rhombohedral SiTe in R3m, aluminum-on-silicon substitution (Al<sub>Si</sub>)
functional: ML-DD-RSH-CAM
remark: further charges may be stable
(0/1−) defect level above the top of the valence band: 0.07 eV